ZrSnSe4 (#12) | ML-r2SCAN+rVV10 | shear modulus: 17.3 GPa